These calculated values have been blurred a little, so none is exact

Q: What does approximate DFT-HSE06 give for the Lu-N pair (Lu_Hf–N_O) in monoclinic HfO2 (remark: the host may rearrange around Lu_Hf–N_O(+3))?
A: The binding energy (positive if they attract) (Lu_Hf(-1) + N_O(+4) → Lu_Hf–N_O(+3)) is 1.02 eV.